# Approximate values from a learned model for possibly hypothetical materials (not calculations)

We ran ML-DFT-r2SCAN on CaFe11Hf6P10V (Immm) and found that its Im ε_inter at ħω = 3 eV is 14.3.

We ran ML-DFT-r2SCAN on ScNb2Hf2 intermetallic (P4/mbm) and found that its maximum ρλ over the transport axes is 17.1 ×10⁻¹⁶ Ω m².

We ran ML-DFT-r2SCAN on Ba7P12Sb2Ti2Zr2 (Immm) and found that its maximum plasma frequency is 2.08 eV.

When BCuOTa (P-6c2) is calculated with ML-DFT-r2SCAN, the ρλ is 14.9 ×10⁻¹⁶ Ω m².

We ran ML-DFT-HSE06 on TbInV2O8 (terbium indium vanadium oxide) (R-3m) and found that its below-gap reflectance is 0.102.

When Ca8Ag2Al intermetallic (C2/m) is calculated with ML-DFT-r2SCAN, the atomization energy per atom is 2.47 eV per atom.

When Cr2InK2S8V (C2/m) is calculated with ML-DFT-r2SCAN, the magnetic moment per atom is 0.327 μB/atom.

When Zr4In2HgTe11 (zirconium indium mercury telluride) (R-3m) is calculated with ML-r²SCAN+rVV10, the magnetic moment per atom is 0.000 μB/atom.